# ML estimates for possibly hypothetical materials (not calculations)

Calculations on YbAuO$_{2}$ in P4$_{2}$/mnm, no. 136 with ML-HSE yield an estimated lowest direct energy gap with spin–orbit effects of 2.48 eV.
Calculations on Au$_{3}$Pd$_{4}$Fe$_{9}$Zn$_{2}$ in P-3, no. 147 with ML-r²SCAN yield an RMS Fermi velocity of 4.93 ×10⁵ m/s.
Calculations on monoclinic double perovskite barium neodymium niobate in C2/m, no. 12 with ML-r²SCAN yield an electron polaron effective mass of 1.45 m_0.
Calculations on Cd5In2S8 in I-4m2 (at 300 K) with ML-r²SCAN yield a lattice contribution to the thermal diffusivity of 3.03 mm²/s.